CrMnNa<sub>4</sub>O<sub>6</sub> (#59); ML-DFT-HSE06; predicted electronic band gap 2.56 eV
AgCuSn2Te4 (Fmm2); ML-DFT-HSE06; predicted electronic band gap 0.00 eV
Sr2TbIn3NiPt2 (Pmmm); ML-DFT-HSE06 (remark: 4f levels left out); predicted electronic band gap 0.00 eV
SnSrS<sub>3</sub> (#63); ML-DD-RSH-CAM with spin-orbit coupling; predicted electronic band gap 1.39 eV
Be<sub>2</sub>ZnSe<sub>3</sub> (#9); ML-GW (G0W0 from HSE06); predicted electronic band gap 4.35 eV
Y<sub>2</sub>Fe<sub>2</sub>S<sub>5</sub> (#164); ML-DFT-HSE06; predicted electronic band gap 1.93 eV
Ca2Te10As6Se3 (P2); ML-GW (G0W0 from r2SCAN); predicted electronic band gap 1.11 eV
HfMn<sub>2</sub>Se<sub>6</sub> (#164); ML-DFT-HSE06; predicted electronic band gap 0.00 eV
TiInPdTe<sub>3</sub> (#11); ML-DFT-HSE06; predicted electronic band gap 0.00 eV
GaInTl<sub>2</sub>O<sub>6</sub> (#161); ML-DFT-HSE06; predicted electronic band gap 1.22 eV
Ba3ThSe7 (Imm2, no. 44); ML-DFT-HSE06; predicted electronic band gap 1.88 eV
BiTa<sub>2</sub>RbO<sub>9</sub> (#203); ML-DFT-HSE06; predicted electronic band gap 2.76 eV
Zn<sub>3</sub>LiAgO<sub>4</sub> (#8); ML-DFT-HSE06; predicted electronic band gap 1.72 eV
SnAc<sub>2</sub>CaO<sub>5</sub> (#1); ML-DFT-HSE06; predicted electronic band gap 2.81 eV
AlSrH<sub>4</sub>I (#83); ML-DFT-HSE06; predicted electronic band gap 4.20 eV
Cr<sub>4</sub>Tl<sub>3</sub>U<sub>2</sub>NaSe<sub>12</sub> (#4); ML-HSE06+D3; predicted electronic band gap 0.85 eV
IrLa<sub>2</sub>BaO<sub>6</sub> (#14); ML-DFT-HSE06; predicted electronic band gap 1.62 eV
AlIn<sub>15</sub>Li<sub>16</sub>Se<sub>16</sub>S<sub>16</sub> (#5); ML-HSEsol; predicted electronic band gap 2.74 eV
Er4Si2O7S3 (I41/amd); ML-GW (G0W0 from r2SCAN) (remark: 4f levels left out); predicted electronic band gap 4.45 eV
AuMoGeP<sub>3</sub> (#160); ML-HSE06 with spin-orbit coupling; predicted electronic band gap 0.25 eV
PtCo<sub>2</sub> (#62); ML-DFT-HSE06; predicted electronic band gap 0.00 eV
Ba<sub>3</sub>Ac<sub>4</sub>O<sub>9</sub> (#199); ML-DFT-HSE06; predicted electronic band gap 4.11 eV
Be<sub>2</sub>Ca<sub>4</sub>Sr<sub>3</sub>Ba<sub>3</sub>P<sub>8</sub> (#11); ML-evGW0; predicted electronic band gap 1.79 eV
La10SiTe6S3 (Pc); ML-DFT-HSE06; predicted electronic band gap 0.00 eV
ZnAcPO (#186); ML-DFT-HSE06; predicted electronic band gap 1.90 eV
Ca4Be2Fe3Co3O15 (Cc); ML-DFT-HSE06; predicted electronic band gap 2.54 eV
MgK<sub>2</sub>GeTe<sub>4</sub> (#82); ML-DFT-HSE06; predicted electronic band gap 1.63 eV
C<sub>13</sub>H<sub>21</sub>NO<sub>2</sub> (#157); ML-DFT-HSE06; predicted electronic band gap 5.77 eV
Rh<sub>2</sub>Co<sub>9</sub>Ba<sub>9</sub>O<sub>25</sub> (#123); ML-DFT-HSE06; predicted electronic band gap 0.40 eV
AuNa<sub>3</sub>K<sub>2</sub>O<sub>4</sub> (#12); ML-DD-RSH-CAM with spin-orbit coupling; predicted electronic band gap 5.22 eV
KGe<sub>3</sub>As<sub>2</sub>P (#55); ML-DFT-HSE06; predicted electronic band gap 1.57 eV
MoMg<sub>2</sub>SrO<sub>6</sub> (#146); ML-DD-r2SCANH with spin-orbit coupling; predicted electronic band gap 4.88 eV